Estimated by a model fitted to DFT

| Formula | Space group | Case | Functional | Remark | Result |
|---|---|---|---|---|---|
| TiO2 | - | Sn in interstitial configuration [0], anatase | ML-predicted HSE06 | - | diffusion barrier 1.03 eV |
| β-Ga2O3 | - | nearest-neighbor pair of Be on the Ga site and B at a Ga site | ML-HSE06 | - | binding energy in the neutral charge state 0.19 eV |
| HfZrO4 | Pc | interstitial Be atom immediately neighbouring Y at a site normally held by Hf, an ordered alloy | ML-HSE06 | - | complex binding energy for total charge -3 0.02 eV |
| hexagonal La2O3 | P-3m1 | Al on La's site next to P on La's site | ML-estimated HSE06 | shallow levels aren't counted | location of ε(-2/-3) above the valence band edge 4.8 eV |
| C | Fd-3m | nearest-neighbour configuration of Se occupying one C site and an extra K atom between lattice sites | ML-estimated HSE06 | - | binding energy (positive if they attract) (between neutral defects) 1.05 eV |
| monoclinic HfO2 | P21/c | Y_Hf-Na_i complex | ML-HSE06 | shallow levels aren't counted | E(+1/0) − E_VBM 0.29 eV |
| hafnon, HfSiO4 | - | complex of silicon at a hafnium site and substitutional zirconium on the silicon sublattice | surrogate HSE06 | shallow levels aren't counted | position of the -2/-4 level above the VBM 6.9 eV |
| monoclinic ZrO2 | - | substitutional Ti on the Zr site and Ti occupying one Zr site on neighbouring sites | ML-predicted HSE06 | - | binding energy (positive if they attract) (Ti_Zr(0) + Ti_Zr(0) → Ti_Zr–Ti_Zr(0)) 0.11 eV |
| wurtzite ZnO | P63mc | In on Zn's site next to interstitial Na | ML-predicted HSE06 | - | binding energy with the Fermi level at mid-gap -0.48 eV |
| α-SnO | - | Mg_Sn-Mn_i pair | ML-predicted HSE06 | - | binding energy (positive if they attract) (Mg_Sn(0) + Mn_i(+1) → Mg_Sn–Mn_i(+1)) 1.8 eV |
| GeO2 | - | C on O moving with a neighbouring V_O [0], α-quartz | ML-predicted r2SCAN | - | energy barrier for diffusion (excluding formation) 3.1 eV |
| wurtzite GaN | - | Na substituting for Ga paired with P on the N site | ML-predicted HSE06 | - | binding energy (positive if they attract) (Na_Ga(-1) + P_N(0) → Na_Ga–P_N(-1)) 0.57 eV |
| cuprite Cu2O | - | diffusing Ge interstitials in the +2 charge state | ML-predicted r2SCAN | - | migration barrier 0.69 eV |
| ZnSe | F-43m | Ta_Zn + V_Zn complex carrying total charge -2, zinc-blende | ML-predicted r2SCAN | - | migration barrier 1.6 eV |
| fluorite CeO2 | - | nearest-neighbor pair of an extra, interstitial N atom and substitutional Se on the O sublattice | ML-predicted HSE06 | - | complex binding energy for total charge +3 0.74 eV |
| MgO | - | +2 state of C in interstitial configuration, rock-salt | estimated r2SCAN | - | rate-limiting migration barrier 2.22 eV |